Q: What does ML-RPBE give for a (010)-oriented surface of VW (Cmmm)?
A: The adsorption energy of CO by RPBE is -2.25 eV.

Task: estimate the ML-r2SCAN result for a (131)-oriented surface of Ba₂CuZn₃ (Fmmm).
Answer: adsorption energy of N by r2SCAN -0.48 eV

Q: What does an ML model of the study of adsorption in HSE06+D4 (starting from r2SCAN's structures) give for the (130) surface of Hf3SiN (Cmcm)?
A: The adsorption energy of OH by HSE06+D4 is -2.61 eV.

Task: estimate the ML-RPBE result for a (310)-oriented surface of CaGdZn₄ (Imm2).
Answer: adsorption energy of O by RPBE -1.99 eV

Q: What does an ML model of the study of adsorption in HSE06 (starting from r2SCAN's structures) give for a (110)-oriented surface of W₇Nb (Im3̄m)?
A: The adsorption energy of OH by HSE06 is -1.43 eV.

Q: What does an ML model of the study of adsorption in HSE06+D4 (starting from r2SCAN's structures) give for the (100) surface of Zr3TiN4 (Pm-3m)?
A: The adsorption energy of S by HSE06+D4 is -1.74 eV.

Task: estimate the ML-RPBE result for the (110) surface of SrCaInN (Cmcm).
Answer: adsorption energy of H by RPBE -0.60 eV

Q: What does an ML model of the study of adsorption in HSE06+D4 (starting from r2SCAN+rVV10's structures) give for a (100)-oriented surface of Pt₃Ir₁₃ (Amm2)?
A: The adsorption energy of O by HSE06+D4 is 0.63 eV.

Task: estimate the ML model of the study of adsorption in HSE06 (starting from r2SCAN+rVV10's structures) result for a (112̄0)-oriented surface of YSc₇AlGa₇Se₃S₂₁ (R3c).
Answer: adsorption energy of H by HSE06 0.07 eV

Task: estimate the ML-r2SCAN result for the (101) surface of Rh5NiSe8 (P2/m).
Answer: adsorption energy of C by r2SCAN 3.44 eV

Task: estimate the ML-RPBE result for a (114)-oriented surface of ZnCoPdO₄ (Imma).
Answer: adsorption energy of CO by RPBE -0.79 eV

Task: estimate the ML model of the study of adsorption in HSE06 (starting from r2SCAN's structures) result for a (011)-oriented surface of MnP-type rhodium germanide.
Answer: adsorption energy of F by HSE06 -0.27 eV

Task: estimate the ML model of the study of adsorption in HSE06+D4 (starting from r2SCAN's structures) result for a (001)-oriented surface of LiPd₃Ge₂ (P2₁/m).
Answer: adsorption energy of CO by HSE06+D4 -0.97 eV

Q: What does an ML model of the study of adsorption in HSE06 (starting from r2SCAN's structures) give for a (110)-oriented surface of gallium antimonide (F4̄3m)?
A: The adsorption energy of H by HSE06 is 0.66 eV.

Task: estimate the ML-r2SCAN result for a (011)-oriented surface of MnCrVO₆ (P1̄).
Answer: adsorption energy of F by r2SCAN 0.37 eV

Task: estimate the ML-RPBE result for a (100)-oriented surface of ordered Zn₀.₂₅Cd₀.₇₅Te (P4̄3m).
Answer: adsorption energy of H by RPBE 1.50 eV

Q: What does ML-r2SCAN give for a (112̄0)-oriented surface of Dy₂Cu₁₂Ge₅ (R3̄m)?
A: The adsorption energy of O by r2SCAN is -1.47 eV.

Q: What does ML-r2SCAN give for the (41-50) surface of Zn3Ru2O9 (R-3c)?
A: The adsorption energy of H by r2SCAN is -1.74 eV.

Task: estimate the ML-r2SCAN result for a (120)-oriented surface of Mo₃N₄ (Pnnm).
Answer: adsorption energy of H2O by r2SCAN -1.04 eV

Task: estimate the ML-RPBE result for a (116)-oriented surface of Sr₂NbAg₇P₃ (I4̄m2).
Answer: adsorption energy of H by RPBE -0.41 eV

Q: What does ML-BEEF-vdW, on RPBE's structures give for a (100)-oriented surface of Er₆Mn₂₃ (Fm3̄m)?
A: The adsorption energy of CO by BEEF-vdW is -2.51 eV.

Task: estimate the ML-RPBE result for a (001)-oriented surface of Hf₂Sc₃TiO₃ (P4/nmm).
Answer: adsorption energy of H by RPBE -0.26 eV

Q: What does ML-BEEF-vdW, on RPBE's structures give for a (101̄)-oriented surface of Y₄SbAsS₂ (P2/m)?
A: The adsorption energy of OOH by BEEF-vdW is 2.01 eV.

Task: estimate the ML-r2SCAN result for a (112)-oriented surface of RaCu₂Sb₂ (P4/nmm).
Answer: adsorption energy of O by r2SCAN 0.18 eV

Task: estimate the ML-RPBE result for the (001) surface of LaAu4Ga4 (P42/nmc).
Answer: adsorption energy of O by RPBE -0.42 eV

Q: What does ML-r2SCAN give for a (332)-oriented surface of LaRh₂Ge₂ (I4/mmm)?
A: The adsorption energy of S by r2SCAN is -1.90 eV.

Task: estimate the ML-r2SCAN result for a (001)-oriented surface of YErIn₄Ag₄Mo₄ (I4/mmm).
Answer: adsorption energy of H2O by r2SCAN -0.54 eV

Q: What does ML-r2SCAN give for a (011̄8)-oriented surface of Ba₃Nd₈TeS₄ (R3̄m)?
A: The adsorption energy of O by r2SCAN is -3.36 eV.

Q: What does an ML model of the study of adsorption in HSE06 (starting from r2SCAN's structures) give for a (101̄0)-oriented surface of SmMgTl (P6̄2m)?
A: The adsorption energy of S by HSE06 is -3.17 eV.

Task: estimate the ML-RPBE result for the (112) surface of Ru4PdGa5 (P4/mmm).
Answer: adsorption energy of S by RPBE -1.46 eV

Q: What does ML-r2SCAN give for a (101̄2)-oriented surface of TaBe₄V₃SiGe₃ (P6₃/mmc)?
A: The adsorption energy of H by r2SCAN is -0.90 eV.

Q: What does ML-RPBE give for a (101̄0)-oriented surface of Te₂Bi₃ (P6₃/mmc)?
A: The adsorption energy of N by RPBE is 1.80 eV.